Rough figures, taken from calculations and perturbed at random

2H-MoS2 (P63/mmc), Cl on S's site next to Nb on Mo's site by approximate HSE06 => fixed-charge binding energy (q = -1) 0.05 eV
GeO2 (P3121), Cr in interstitial configuration [+2], α-quartz, unpaired electrons: 4 by approximate HSE06 => diffusion barrier (along [0 0 1]) 0.33 eV
α-Al2O3, complex of Hf at an Al site and substitutional Zr on the Al sublattice by approximate HSE06 => binding energy of the -2 complex 2.19 eV
ferroelectric orthorhombic HfO2, substitutional Si on the Hf sublattice beside a N atom occupying an O site by approximate HSE06 => complex binding energy, N_O(+3) + Si_Hf(0) → N_O–Si_Hf(+3) 2.54 eV
cubic diamond (C), nearest-neighbour configuration of Ge on the C sublattice and C at an interstitial site by approximate HSE06 (remark: Ge_C–C_i(-2) may not be converged) => binding energy (positive if they attract) (Ge_C(0) + C_i(-2) → Ge_C–C_i(-2)) 2.2 eV
Ta (Im-3m), interstitial nitrogen diffusion, bcc by approximate r2SCAN => diffusion barrier (in all three dimensions) 1.47 eV
wurtzite AlN, Hf on Al's site next to Ti on Al's site by approximate HSE06 => transition level above valence band (+1/0) 4.72 eV
4H-SiC (P63mc), complex of the V_C defect and Mg occupying one Si site at nearest-neighbour separation by approximate HSE06 => pair binding energy at total charge +1 2.15 eV
β-Si3N4, B_Si-C_Si complex by approximate HSE06 => thermodynamic 0/-1 level above the valence band 0.9 eV
MgO (Fm-3m), Co in interstitial configuration with charge +1, rock-salt, unpaired electrons: 2 by approximate HSE06 => migration barrier (in all three dimensions) 0.34 eV
Cu2O (Pn-3m), Na migration by the interstitial mechanism, cuprite, charge +1 by approximate r2SCAN => migration barrier (in all three dimensions) 0.25 eV
garnet Y3Al5O12, Mo_i^+3, unpaired electrons: 3 by approximate r2SCAN => energy barrier for diffusion (excluding formation) (in all three dimensions) 1.55 eV
silicon, V_Si defect directly beside C on the Si sublattice by approximate HSE06 => binding energy (positive if they attract) (C_Si(0) + v_Si(+1) → C_Si–v_Si(+1)) 0.47 eV
TiO2 (I41/amd), F_i in the -1 charge state, anatase by approximate HSE06 => hopping barrier for long-range diffusion (in all three dimensions) 0.12 eV
litharge-type SnO, F_O-H_i pair by approximate HSE06 => charge-conserving binding energy for F_O(+1) + H_i(+1) → F_O–H_i(+2) 0.09 eV
NiSi2 (Fm-3m), zirconium migration by the vacancy mechanism, fluorite-type, on Ni's site, paired with a vacancy of Ni by approximate r2SCAN (remark: In r2SCAN the search met a form with two or more host atoms on other elements' sites, 2.4 eV under the path's top; The r2SCAN search in 96 sites also met a path whose top is at only about 3.2 eV) => kinetic barrier to long-range diffusion (at least along [0 1 1]) 3.92 eV